Predictions of a model fitted to DFT for possibly hypothetical materials:

When In3Ir2 (space group Immm) is calculated with ML-r²SCAN, the plasma frequency is 5.2 eV.